Estimates, from a fitted model

# ML-estimated elastic constant C12 of V₉KO₁₆: 120 GPa
# ML-estimated elastic constant C12 of MoGa₂: 90 GPa